Machine-learning estimates, not calculations

Formula & Symmetry & Case & Functional & Remark & Result \\
\hline
diamond cubic Si & Fd-3m & S on Si's site next to interstitial vanadium (V, which isn't a vacancy) & surrogate HSE & shallow levels aren't counted & (2+/+) CTL above the VBM 0.04 eV \\
AlN & - & Fe in an interstitial position complexed with Ge replacing Al & surrogate HSE & shallow levels aren't counted & (2+/+) CTL above the VBM 2.69 eV \\
InGaZnO4 & P2/m & Nb on Ga's site next to interstitial N, an ordered alloy & ML-estimated HSE & shallow levels aren't counted & (2+/+) CTL above the VBM 1.07 eV \\
3C-SiC & F-43m, #216 & S replacing C complexed with P replacing Si & ML-estimated HSE & shallow levels aren't counted & (2+/+) CTL above the VBM 1.59 eV \\
GaN & - & Mn replacing Ga complexed with La replacing Ga & ML-estimated HSE & shallow levels aren't counted & (2+/+) CTL above the VBM 0.39 eV \\
monoclinic ZrO2 & - & Sb replacing Zr complexed with Re replacing Zr & estimated HSE & shallow levels aren't counted & (-/2-) CTL above the VBM 4.88 eV \\
monoclinic HfO2 & P21/c & Ta on Hf's site next to interstitial Na & surrogate HSE & shallow levels aren't counted & (2+/+) CTL above the VBM 4.25 eV \\
ZrHfO4 & Pc, #7 & Li replacing Hf complexed with Cd replacing Hf, ordered alloy & ML-HSE & shallow levels aren't counted & (2-/3-) CTL above the VBM 1.7 eV \\
β-Ga2O3 & C2/m & Ca on Ga's site next to a vacancy of Ga & estimated HSE & shallow levels aren't counted & (0/-) CTL above the VBM 1.88 eV \\
GaAs & - & F in an interstitial position complexed with a native As interstitial & ML-HSE & shallow levels aren't counted & (-/2-) CTL above the VBM 1.25 eV \\
2H-MoS2 & P63/mmc, #194 & Nb replacing Mo complexed with Be replacing Mo & estimated HSE & shallow levels aren't counted & (2-/3-) CTL above the VBM 1.12 eV \\
theta-Al2O3 & - & Li in an interstitial position complexed with Te replacing O & ML-predicted HSE & shallow levels aren't counted & (4+/3+) CTL above the VBM 0.2 eV \\
rutile GeO2 & P42/mnm & Sn on Ge's site next to interstitial C & ML-HSE & shallow levels aren't counted & (2+/+) CTL above the VBM 2.12 eV \\
beta-Si3N4 & - & Sn replacing Si complexed with C replacing Si & estimated HSE & shallow levels aren't counted & (+/0) CTL above the VBM 0.6 eV \\
rhombohedral AlLaO3 & R-3c, #167 & vacant O site complexed with Ta replacing Al & surrogate HSE & shallow levels aren't counted & (4+/2+) CTL above the VBM 3.14 eV \\
HfSiO4 & I41/amd & Ge on Si's site next to Lu on Si's site & ML-HSE & shallow levels aren't counted & (0/-) CTL above the VBM 1.12 eV \\